Within ML-r²SCAN, tetragonal La₂Ru₄As₃Sb (space group P4̄m2, #115) is found to have a bulk modulus of 144 GPa. Within ML-r²SCAN with hybrid band edges, a-Ga₀.₇Sn₀.₃O₁.₆₅ deposited on GaN (remark: a learned potential made the glass; this method failed a lab check) is found to have an electron barrier of -0.53 eV. Within ML-r²SCAN, tetragonal Ta₂In₅ (space group P4/mbm, #127) is found to have a bulk modulus of 97 GPa. A (100)-oriented surface of cubic BaZn₁₃ (space group Fm3̄c, #226) was studied in ML-r²SCAN, where its work function equals 3.20 eV. Within ML-r²SCAN, a (100)-oriented surface of tetragonal CaNi₂SiP (space group P4/nmm, #129) is found to have a work function of 3.99 eV. Within ML-r²SCAN, tetragonal Mo₂GeSi₃ (space group P4/nmm, #129) is found to have an energy of formation of -0.36 eV/atom. Ni2BrN3O12 (space group C2/m) was studied in ML-r²SCAN+U, with PBEsol+U's ε∞, where its static permittivity equals 7.3. Hf3Ga (space group Pm-3m) was studied in ML-r²SCAN, where its bulk modulus equals 119 GPa.